Estimated by a model fitted to DFT

formula & space group & system & functional & result \\
\hline
CoSi2 & Fm-3m & Sr hopping via vacancies, fluorite-type, on Co's site, paired with a vacancy of Co & surrogate r2SCAN & activation energy for migration 2.92 eV \\
ZrSiO4 & I41/amd & Ni migration by the interstitial mechanism, zircon-type, charge +1 & ML-estimated r2SCAN & migration barrier 0.37 eV \\
Y2O3 & Ia-3 & As atom at an interstitial site, q = +1, bixbyite & surrogate r2SCAN & diffusion barrier 1.06 eV \\
GaP & - & I interstitial carrying total charge -1, zinc-blende & surrogate r2SCAN & migration enthalpy 0.98 eV \\
C & Fd-3m & interstitial boron diffusion, diamond-cubic, charge -2 & ML-predicted r2SCAN & migration energy 1.59 eV \\
GaN & P63mc & P_int(+5), wurtzite & ML-HSE06 & long-range migration barrier 2.48 eV \\
LiTaO3 & R3c & +2 state of diffusing Ca interstitials, rhombohedral & estimated r2SCAN & migration energy 1.99 eV \\
In0.5Ga0.5As, with In and Ga in alternate (001) planes (the real alloy is mostly random) & - & B atom at an interstitial site with charge -1 & surrogate r2SCAN & energy barrier for diffusion (excluding formation) 0.97 eV \\
Nb & Im-3m & interstitial F atom, bcc & ML-estimated r2SCAN & kinetic barrier to long-range diffusion 0.74 eV \\
La2O3 & P-3m1 & interstitially diffusing Re in the +1 charge state, hexagonal & estimated r2SCAN & rate-limiting migration barrier 1.7 eV \\
BN & F-43m & migration of interstitial Pd, zinc-blende, charge +1 & estimated HSE06 & migration barrier 1.07 eV \\
monoclinic ZrO2 & - & mobile interstitial Mn in charge state +4 & surrogate r2SCAN & rate-limiting migration barrier 2.44 eV \\
α-Al2O3 & - & Ni_Al + V_Al complex, q = -3 & ML-predicted r2SCAN & migration energy 2.3 eV \\
β-Ga2O3 & - & P_O–V_O pair in charge state -1 & ML-HSE06 & long-range migration barrier 3.79 eV \\
hafnon, HfSiO4 & - & +3 state of interstitially diffusing Nb & ML-estimated r2SCAN & migration barrier 0.68 eV \\
GaAs & - & +3 state of Cr in interstitial configuration, zinc-blende & ML-predicted r2SCAN & migration enthalpy 1.28 eV \\
HfO2 & P21/c & Co_i(+3), monoclinic & ML-predicted r2SCAN & long-range migration barrier 3.74 eV \\
MgO & Fm-3m & Te migration by the interstitial mechanism, rock-salt, charge 0 & surrogate HSE06 & migration barrier 1.11 eV \\
BeO & P63mc & Ru interstitial in the +1 charge state, wurtzite & estimated r2SCAN & activation energy for migration 1.58 eV \\
zinc-blende ZnSe & - & Ge_Zn–V_Zn pair [0] & ML-estimated HSE06 & migration barrier 1.82 eV \\
litharge-type SnO & - & Mg interstitial in the +2 charge state & surrogate r2SCAN & migration barrier 0.64 eV \\
SiC & - & N_Si bound to a nearest-neighbour Si vacancy with charge +1, 3C & ML-HSE06 & migration enthalpy 7.39 eV \\
wurtzite ZnO & - & C on the O site paired with a O vacancy, q = -2 & estimated r2SCAN & migration energy 2.75 eV \\
Ag & Fm-3m & Nb migration by the vacancy mechanism, fcc, on Ag's site, paired with a vacancy of Ag & ML-estimated r2SCAN & kinetic barrier to long-range diffusion 0.66 eV \\
zinc-blende AlAs & - & P interstitial [+3] & surrogate HSE06 & migration barrier 1.37 eV \\